Estimates, from a fitted model

Columns: ML-estimated lattice constant c [Å]; ML-estimated atomic volume [Å³/atom]; ML-estimated T_m [K]; ML-estimated formation enthalpy [eV/atom]; ML-estimated thermal conductivity k [W m⁻¹ K⁻¹]
FeYF6 (iron yttrium fluoride) (P42/m) = 9.6, 13.7, 1100, -3.45, 2.90
R3m CdAlSbS = 22.3, 27, 1300, -0.56, 4.19
I4/mmm Zn4P2O = 16.5, 16.0, 1300, -0.68, 2.49
ZnSn3Bi2O10 (zinc tin bismuth oxide) (I4/mmm) = 13.9, 12.9, 1500, -1.71, 2.15
RbDyTe4 (rubidium dysprosium telluride) (P4/nbm) = 9.1, 35, 1200, -1.05, 0.91